AgZn2(PO4)2 (space group I4cm) / ML-r2SCAN shifted to the HSE06 gap / direct absorption at 589 nm 0.1 per μm
Mg(OH)I (space group C2/m) / ML-r2SCAN+rVV10 shifted to the HSE06 gap / direct absorption at 589 nm 0.0 per μm
BaCaGeO4 (space group Pnma) / ML-r2SCAN shifted to the HSE06 gap / direct absorption at 589 nm 0.0 per μm
Rh4SeS3F4 (space group C2/c) / ML-r2SCAN+rVV10 shifted to the HSE06 gap / direct absorption at 589 nm 3.9 per μm
Rb10O3Cl4 (space group I4/mmm) / ML-r2SCAN+rVV10 shifted to the HSE06 gap / direct absorption at 589 nm 0.6 per μm
Rb2MgNiH6 (space group P-3m1) / ML-r2SCAN shifted to the HSE06 gap / direct absorption at 589 nm 0.0 per μm
LaAlAg2W4O16 (space group Cm) / ML-r2SCAN shifted to the HSE06 gap / direct absorption at 589 nm 0.0 per μm
BaNiBr4 (space group Pna2_1) / ML-r2SCAN+rVV10 shifted to the HSE06 gap / direct absorption at 589 nm 0.0 per μm